Neural-network predictions for possibly hypothetical materials

Crystal	Space group	Case	Theory	Remark	Result
cubic FeCo₂O₄ (100)	Fd-3m	-	ML-RPBE	-	energy of chlorine adsorption with the revised Perdew–Burke–Ernzerhof (RPBE) functional -0.81 eV
amorphous gallium niobium oxide (Ga₀.₅₃Nb₀.₄₇O₁.₉₇)	-	-	ML-r²SCAN+rVV10	a learned potential made the glass	ΔE_form -2.44 eV atom⁻¹
orthorhombic MnPdAs₂	Pmn2₁	-	ML-r²SCAN, quasi-harmonic to first order	-	average linear CTE at 300 K (r2SCAN) 14.4 ×10⁻⁶ K⁻¹
amorphous titanium gallium oxide (Ti₀.₇₅Ga₀.₂₅O₁.₈₇₅)	-	-	ML-r²SCAN+rVV10	a learned potential made the glass	ΔE_form -3.02 eV atom⁻¹
ReTi electrode on a-ZrO₂, interfacial oxygen 7 nm⁻²	-	-	ML-DFT (r2SCAN)	a learned potential made the glass; this method failed a lab check	effective gate work function φm,eff 3.93 eV
orthorhombic Y₃AsTe₂	Immm	-	ML-hybrid DFT (HSE06)	-	estimated band-gap energy 0.00 eV
Al0.1875Ga0.8125N/In0.125Al0.8125Ga0.0625N on GaN(0001)	-	-	ML-HSE06 + SOC	this method failed a lab check	conduction band offset (In₀.₁₂₅Al₀.₈₁₂₅Ga₀.₀₆₂₅N relative to Al₀.₁₈₇₅Ga₀.₈₁₂₅N) 0.35 eV
GeSi3C4	P63mc	(10-10) surface	ML-r²SCAN+rVV10	-	E_vac − E_VBM 5.40 eV
BaNi2Sb2	C2/m	(001) surface	ML-DFT (r2SCAN)	-	surface energy σ 0.61 J m⁻²
LiVO3	R-3	-	ML-DFT (r2SCAN)	-	high-frequency dielectric constant ε∞ (r2SCAN) 5.24
In₀.₃₇₅Ga₀.₆₂₅As₀.₈₇₅Sb₀.₁₂₅–GaAs₀.₉₃₇₅Sb₀.₀₆₂₅ heterointerface on InP(001)	-	-	ML-HSE06 + SOC	this method failed a lab check	valence band offset (In₀.₃₇₅Ga₀.₆₂₅As₀.₈₇₅Sb₀.₁₂₅ relative to GaAs₀.₉₃₇₅Sb₀.₀₆₂₅) -0.06 eV
monoclinic Ca₃Cu₂Al₄	C2/m	-	ML-DFT (r2SCAN)	-	E_f -0.26 eV atom⁻¹